Estimates, from a fitted model

For each compound: ML-estimated bandgap [eV]; ML-estimated bulk modulus B [GPa]
CuAl0.16Ga0.84Te2: 1.39 52
Ba3Ta1.8V0.2Se9: 1.36 33.0
Bi2Te0.29S2.71: 0.76 38.1
CdBr1.92Cl0.08: 4.65 21.5
Tl3TaSe4: 1.75 22.2
YbMn2As2: 0.69 55
CsAsO3: 5.04 21.6
Gd6Ca3W2O18: 3.82 137
Tl4PbSe2.9S0.1: 0.40 29.7
EuMgSnS4 [Ama2]: 2.12 42.9
Lu0.6Gd0.4VO4: 3.63 134
SnS0.98Te0.02: 1.09 34.5
Ba1.4654Pb0.2586H2.447Cl: 2.79 29.6
Ca9B1.9Dy0.1C4Cl8: 2.08 46.4
Tl2CuSn3Te8: 0.52 25.4
Sr6Zn9In5As9P6: 0.92 56
CClAs: 3.43 8.5
Sn0.41TePb0.59: 0.09 40.8
Na0.5GePb1.75S3.8Se0.2: 1.99 33.0
ScAgS2: 2.07 69
In0.9Al0.1N: 1.30 137
Ag2GaInS4: 2.24 58
Al4.75In0.25C3N: 2.15 171
LuScFe1.9Dy0.1O6: 1.85 180